Estimated by a model fitted to DFT

The Cl_i-Pt_Si complex in diamond cubic silicon was studied in ML-estimated HSE06, where its binding energy (positive if they attract) (between neutral defects) equals 1.46 eV.

The Cu_i-V_La complex in A-type lanthanum oxide was studied in ML-HSE06, where its binding energy (positive if they attract) (v_La(-1) + Cu_i(+1) → v_La–Cu_i(0)) equals 2.67 eV.

The Sr_Ga-Li_Ga complex in hexagonal gallium nitride was studied in ML-estimated HSE06, where its binding energy (positive if they attract) (Li_Ga(-1) + Sr_Ga(-1) → Li_Ga–Sr_Ga(-2)) equals 0.3 eV.

The Fe_i-Sn_Ga complex in β-gallium oxide was studied in ML-estimated HSE06, where its binding energy (positive if they attract) (between neutral defects) equals 0.01 eV.

The Ga_Si-Be_Si complex in zinc-blende SiGe (an ordered alloy) was studied in ML-predicted HSE06, where its binding energy (positive if they attract) (Be_Si(-2) + Ga_Si(-1) → Be_Si–Ga_Si(-3)) equals -0.62 eV.

The O_i-F_O complex in bixbyite indium oxide was studied in ML-estimated HSE06, where its binding energy (positive if they attract) (Fermi level at mid-gap) equals 0.21 eV.

The Sr_Si-La_Si complex in zircon-type hafnium silicate was studied in ML-HSE06, where its binding energy (positive if they attract) (La_Si(-1) + Sr_Si(-1) → La_Si–Sr_Si(-2)) equals 0.27 eV.

The Li_i-Hf_Mg complex in B1 magnesium oxide was studied in estimated HSE06, where its binding energy (positive if they attract) (Hf_Mg(0) + Li_i(+1) + e⁻ → Hf_Mg–Li_i(0)) equals 0.55 eV.